Calculated results with some random noise added

2H-WS2, Cl(S) by approximate HSE06 (remark: at or just beyond a band edge in HSE06) => (0/-) thermodynamic transition level below the conduction band edge -0.37 eV
o-HfO2 [Pca2_1], C(O)–V(O) complex by approximate HSE06 (remark: the host may rearrange around C_O–v_O(+6); C_O–v_O(+6) may not be converged) => (6+/3+) thermodynamic transition level below the conduction band edge 3.62 eV